Estimated by a model fitted to DFT

Formula, Symmetry, Case, Method, Remark, Result
"SiGe, ordered as zinc blende (the real alloy is random)", -, La on Ge's site next to Sb on Si's site, estimated HSE06, -, complex binding energy for total charge +2 0.13 eV
ferroelectric orthorhombic HfO2, -, Fe substituting for Hf next to Lu at a Hf site, ML-estimated HSE06, shallow levels aren't counted, ε(+1/0) above the valence band maximum 0.63 eV
fcc Ir, -, vacancy-mediated Bi_Ir (V_Ir partner), estimated r2SCAN, -, kinetic barrier to long-range diffusion 2.61 eV
β-Ga2O3, -, single Si atom replacing O directly beside Ba substituting for Ga, ML-HSE06, -, binding energy in the neutral charge state 2.38 eV
cubic Sc2O3, Ia-3, Ba on Sc's site next to C on O's site, ML-predicted HSE06, shallow levels aren't counted, +1/0 level below the conduction band minimum 2.4 eV
zincite (ZnO), -, silicon in place of one oxygen atom beside lithium replacing a zinc atom, ML-HSE06, -, binding energy (positive if they attract) (Li_Zn(0) + Si_O(+4) + h⁺ → Li_Zn–Si_O(+5)) 4.33 eV
zinc-blende InP, F-43m, complex of Cl replacing a P atom and a Be atom at an interstitial site, ML-HSE06, -, binding energy of the complex formed via Cl_P(0) + Be_i(+2) → Cl_P–Be_i(+2) 0.47 eV
α-quartz SiO2, -, nearest-neighbor pair of boron on the silicon site and arsenic at a silicon site, ML-predicted HSE06, -, binding energy of the complex formed via As_Si(+1) + B_Si(0) → As_Si–B_Si(+1) 0.28 eV